Estimates, from a fitted model

# ML-estimated hardness [GPa]; ML-estimated formation enthalpy [eV/atom]; ML-estimated melting point [kelvins]; ML-estimated tensile modulus [GPa]
SrLuAgS3 = 2.27, -1.8, 1600, 81
Ni0.97W0.03 (Fm-3m, #225) = 1.59, 0.00, 1700, 224
Cr2B2Ga = 10.0, -0.34, 1700, 339
TiSb2O5 = 2.93, -2.1, 1200, 69
NiRuMnPd = 2.86, -0.11, 1500, 225
Lu0.99Gd0.01Ag4 = 1.58, -0.19, 1200, 93
DyFe1.3Mn0.7 = 4.67, -0.09, 1300, 106
Ni(ScS2)2 = 4.49, -1.7, 1700, 98
Mg2Sb2Pt = 3.49, -0.60, 1300, 77
CaAl2Ir0.95Ga0.05 = 6.6, -0.74, 1600, 124
Ni2.2B0.8 = 11.9, -0.24, 1400, 229
Nb2.5Ni10.5 = 5.1, -0.23, 1600, 248
ErB4Cl = 14.5, -0.9, 2200, 219
VNiN = 9.7, -0.67, 1700, 295
TeW = 2.79, -0.08, 1600, 59
Yb1.7Ni10.5Pt10.5B6 = 7.5, -0.38, 1600, 208